Machine-learning estimates, not calculations

Crystal  Theory  Work of separation (WoS) [J/m^2]
rhombohedral NdAlO3(10-14)/fluorite-type HgF2(110)  surrogate r2SCAN+rVV10  2.26